Machine-learning estimates, not calculations

When W on Hf's site next to interstitial Cr in HfO2 (space group Pca21) is calculated with surrogate DFT-HSE06, the pairing energy for neutral pair from neutral constituents (> 0 is attractive) is 0.77 eV.
We ran ML-estimated DFT-HSE06 on interstitial Cu next to interstitial Li in diamond cubic Si (space group Fd-3m) (remark: shallow levels aren't counted) and found that its trap level Et − Ev (+1/0) is 0.93 eV.
We ran ML-predicted DFT-HSE06 on the complex formed by a substitutional cadmium impurity at the gallium site and a substitutional zinc impurity at the gallium site in beta-gallium(III) oxide (space group C2/m, monoclinic) (remark: shallow levels aren't counted) and found that its trap level Et − Ev (+1/0) is 0.65 eV.
When B on C's site next to interstitial Cu in C (space group Fd-3m) is calculated with ML-predicted DFT-HSE06, the pairing energy for Fermi level in the middle of the gap (> 0 is attractive) is 1.64 eV.
We ran ML-estimated DFT-HSE06 on the complex formed by a substitutional cadmium impurity at the indium site and an interstitial nitrogen atom in bixbyite indium(III) oxide (space group Ia-3, cubic) and found that its pairing energy for neutral pair from neutral constituents (> 0 is attractive) is 2.12 eV.
When the complex formed by an interstitial beryllium atom and an interstitial cobalt atom in theta-aluminum oxide is calculated with surrogate DFT-HSE06 (remark: shallow levels aren't counted), the trap depth Ec − Et (+1/0) is 0.97 eV.
We ran ML-DFT-HSE06 on the complex formed by a substitutional tantalum impurity at the silicon site and an interstitial beryllium atom in β-silicon nitride (space group P6_3/m, hexagonal) and found that its pairing energy for Ta_Si^-2 + Be_i^0 ⇌ (Ta_Si–Be_i)^-2 (> 0 is attractive) is 1.93 eV.
We ran surrogate DFT-HSE06 on the complex formed by a substitutional arsenic impurity at the oxygen site and an oxygen self-interstitial in quartz (silicon dioxide) (space group P3_221, trigonal) and found that its pairing energy for Fermi level at the valence band maximum (> 0 is attractive) is 4.05 eV.
We ran ML-DFT-HSE06 on the complex formed by a substitutional bismuth impurity at the silicon site and a substitutional gallium impurity at the silicon site in 4H-silicon carbide (remark: shallow levels aren't counted) and found that its trap level Et − Ev (0/−2) is 2.83 eV.
When the complex formed by a substitutional tantalum impurity at the yttrium site and an interstitial potassium atom in cubic yttria (space group Ia-3, cubic) is calculated with ML-estimated DFT-HSE06, the pairing energy for Ta_Y^0 + K_i^+1 ⇌ (Ta_Y–K_i)^+1 (> 0 is attractive) is 0.37 eV.
We ran ML-predicted DFT-HSE06 on B on Zn's site next to interstitial C in wurtzite ZnO (space group P63mc) and found that its pairing energy for B_Zn^+1 + C_i^+2 ⇌ (B_Zn–C_i)^+3 (> 0 is attractive) is 0.37 eV.
When interstitial titanium diffusion in tetragonal ZrO2 (zirconium dioxide) (space group P4_2/nmc, tetragonal) (tetragonal, triply positive) is calculated with ML-DFT-r2SCAN, the migration barrier is 2.44 eV.
When the complex formed by a substitutional niobium impurity at the gallium site and a nitrogen self-interstitial in wurtzite gallium(III) nitride is calculated with estimated DFT-HSE06, the pairing energy for Nb_Ga^+1 + N_i^0 ⇌ (Nb_Ga–N_i)^+1 (> 0 is attractive) is 1.87 eV.
When Fe on Ti's site next to interstitial Li in rutile TiO2 (space group P42/mnm) is calculated with estimated DFT-HSE06, the pairing energy for neutral pair from neutral constituents (> 0 is attractive) is 2.57 eV.
We ran ML-DFT-HSE06 on the complex formed by a substitutional calcium impurity at the zirconium site and a zirconium vacancy in monoclinic ordered Hf0.5Zr0.5O2 (space group Pc, monoclinic) (ordered mixed crystal) (remark: shallow levels aren't counted) and found that its trap depth Ec − Et (−3/−4) is 3.54 eV.
We ran ML-estimated DFT-HSE06 on Fe on B's site next to Ta on B's site in BN (space group F-43m) and found that its pairing energy for Fe_B^-1 + Ta_B^-1 ⇌ (Fe_B–Ta_B)^-2 (> 0 is attractive) is 1.22 eV.
When the complex formed by a substitutional arsenic impurity at the nitrogen site and a substitutional zinc impurity at the aluminum site in wurtzite aluminum nitride (space group P6_3mc, hexagonal) is calculated with ML-predicted DFT-HSE06, the pairing energy for Fermi level in the middle of the gap (> 0 is attractive) is 0.24 eV.
We ran estimated DFT-HSE06 on the complex formed by a substitutional aluminum impurity at the molybdenum site and a substitutional rhenium impurity at the molybdenum site in 2H-molybdenum disulphide and found that its pairing energy for Al_Mo^-2 + Re_Mo^+1 ⇌ (Al_Mo–Re_Mo)^-1 (> 0 is attractive) is 0.85 eV.
We ran ML-predicted DFT-HSE06 on the complex formed by a substitutional magnesium impurity at the boron site and a substitutional oxygen impurity at the arsenic site in cubic boron arsenide and found that its pairing energy for Mg_B^-1 + O_As^+1 ⇌ (Mg_B–O_As)^0 (> 0 is attractive) is 2.4 eV.